Approximate values: calculated results with some random noise added.

Based on approximate DFT-r2SCAN, the upper bound on the migration barrier (within the (0 1 0) plane) for interstitial silver diffusion in ordered ferroelectric Hf₀.₅Zr₀.₅O₂ (Pc, monoclinic, q = +1) is estimated at 1.27 eV.
For the upper bound on the migration barrier (in all three dimensions) for interstitial nitrogen diffusion in rhombohedral YOF (R3̄m, rhombohedral, q = -3) (remark: In r2SCAN a form with the displaced host atom further from the guest, or the host further rearranged, lies up to 0.5 eV below the lowest compact form; In r2SCAN the search met a form with two or more host atoms on other elements' sites, 1.3 eV under the path's top), the approximate DFT-r2SCAN value is 3.02 eV.
[approximate DFT-r2SCAN] The upper bound on the migration barrier (in all three dimensions) for interstitial magnesium diffusion in zircon-type ZrSiO₄ (I4₁/amd, tetragonal, q = +2) is 2.20 eV.
The approximate DFT-r2SCAN data give the upper bound on the migration barrier (in all three dimensions) for diffusion of aluminum-site iron via aluminum vacancies in wurtzite AlN (P6₃mc, hexagonal, q = -3, unpaired electrons: 5) as 2.54 eV.
At the approximate DFT-r2SCAN level, the upper bound on the migration barrier (in all three dimensions) for interstitial helium diffusion in ordered ferroelectric Hf₀.₅Zr₀.₅O₂ (Pc, monoclinic, q = 0) is about 1.9 eV.
We consider diffusion of tin-site lanthanum via tin vacancies in rutile SnO₂ (P4₂/mnm, tetragonal, q = -5) (remark: The guest and the vacancy have formal charges of one sign, so they may repel, and be kept together only by the definition), for which the approximate DFT-r2SCAN upper bound on the migration barrier (in all three dimensions) is about 3.98 eV.
